Machine-learning estimates, not calculations

Within ML-HSE06, a Co atom at an interstitial site beside Au on the Si site in c-Si (remark: shallow levels aren't counted) is found to have a transition level above valence band (0/-1) of 0.76 eV.
Within ML-estimated HSE06, the Mn_Al-V_Al complex in wurtzite AlN (remark: shallow levels aren't counted) is found to have a ε(+2/+1) referenced to the valence band edge of 0.55 eV.
A complex of substitutional Li on the Hf sublattice and Sn replacing a Hf atom in monoclinic HfO2 was studied in ML-estimated HSE06 (remark: shallow levels aren't counted), where its transition level for +1/0 relative to the VBM equals 0.66 eV.
Be on Al's site next to Hf on Al's site in θ-Al2O3 was studied in estimated HSE06 (remark: shallow levels aren't counted), where its thermodynamic charge transition level (0/-1) from the valence band equals 6.06 eV.
A complex of Ga occupying one Zn site and Ge at a site normally held by Zn at nearest-neighbour separation in zincite (ZnO) was studied in estimated HSE06 (remark: shallow levels aren't counted), where its transition level above valence band (+2/+1) equals 2.01 eV.
Within ML-predicted HSE06, a complex of a missing zirconium atom and a cobalt atom at an interstitial site in monoclinic ZrO2 (remark: shallow levels aren't counted) is found to have a transition level above valence band (-2/-3) of 3.88 eV.
The Cu_Ga-Zn_Ga complex in alpha-GaN was studied in surrogate HSE06 (remark: shallow levels aren't counted), where its position of the -1/-2 level above the VBM equals 1.15 eV.
Within ML-predicted HSE06, the Fe_Ti-In_Ti pair in tetragonal SrTiO3 (remark: shallow levels aren't counted) is found to have a transition level above valence band (+1/0) of 0.45 eV.
Within ML-estimated HSE06, substitutional C on the La site with a single Al atom replacing La as its nearest neighbour in hexagonal La2O3 (remark: shallow levels aren't counted) is found to have a transition level for +2/+1 relative to the VBM of 0.78 eV.
Within ML-estimated HSE06, B on Mg's site next to interstitial Na in B1 MgO (remark: shallow levels aren't counted) is found to have a 0/-1 level, VBM-referenced of 6.05 eV.
The first-neighbour pair formed by a vacancy left by a missing Ge atom and Sr substituting for Ge in alpha-quartz GeO2 (P3121) was studied in ML-estimated HSE06 (remark: shallow levels aren't counted), where its -2/-3 level, VBM-referenced equals 4.69 eV.
Interstitial Mn and substitutional Cl on the O site on neighbouring sites in ZrSiO4 (I41/amd) was studied in estimated HSE06 (remark: shallow levels aren't counted), where its transition level above valence band (-1/-2) equals 6.11 eV.
F on O's site next to W on Ga's site in beta-Ga2O3 was studied in ML-HSE06 (remark: shallow levels aren't counted), where its +4/+3 level relative to the VBM equals 1.4 eV.
Within surrogate HSE06, the Ce monovacancy in the first coordination shell of a single Na atom replacing Ce in fluorite CeO2 (remark: shallow levels aren't counted) is found to have a -4/-5 level, VBM-referenced of 1.85 eV.
A substitutional niobium impurity at the silicon site complexed with the vanadium interstitial in beta-trisilicon tetranitride was studied in ML-estimated HSE06 (remark: shallow levels aren't counted), where its trap level E_t − E_v (2−/−) equals 5.01 eV.
Within ML-HSE06, the Ag_C-Sn_Si pair in 3C-SiC (F-43m) (remark: shallow levels aren't counted) is found to have a 0/-1 thermodynamic level (from VBM) of 1.3 eV.